{"compound": "amorphous Hf27.1Si5.3Zr2.8O53.8N11", "method": "ML-r2SCAN+rVV10", "remark": "a learned potential made the glass", "Young's modulus [GPa]": 145}
{"compound": "amorphous Fe65Ta20Zr15 oxynitride with 47% N", "method": "ML-r2SCAN+rVV10", "remark": "a learned potential made the glass", "Young's modulus [GPa]": 125}
{"compound": "amorphous Sn34In33Hf23Si10 oxide", "method": "ML-r2SCAN+rVV10", "remark": "a learned potential made the glass", "Young's modulus [GPa]": 117}
{"compound": "amorphous La22.1Zr18.8O36.1N23.1", "method": "ML-r2SCAN+rVV10", "remark": "a learned potential made the glass", "Young's modulus [GPa]": 94}
{"compound": "amorphous Al51Ge31Si18 oxynitride with 47% N", "method": "ML-r2SCAN+rVV10", "remark": "a learned potential made the glass", "Young's modulus [GPa]": 161}
{"compound": "amorphous Hf28.4B9.5O44.1N18", "method": "ML-r2SCAN+rVV10", "remark": "a learned potential made the glass", "Young's modulus [GPa]": 143}
{"compound": "amorphous Hf27.5Ca11.1Al2.5O37.1N21.8", "method": "ML-r2SCAN+rVV10", "remark": "a learned potential made the glass", "Young's modulus [GPa]": 128}
{"compound": "amorphous Pb-Ta-Mg-O (cation ratio Pb:Ta:Mg = 50:44:6)", "method": "ML-r2SCAN+rVV10", "remark": "a learned potential made the glass", "Young's modulus [GPa]": 47.6}